Machine-learning estimates, not calculations

## alpha-Al2O3, arsenic–fluorine defect pair (As_O–F_O)
estimated hybrid DFT (HSE06) results
remark: shallow levels aren't counted
double donor level (2+/+) above Ev: 2.26 eV